ML estimates for known or invented materials (not first-principles results)

crystal	symmetry	theory	cohesive energy Ec [eV/atom]
Cd6Sn7S20	P-1	ML-DFT (r2SCAN)	3.25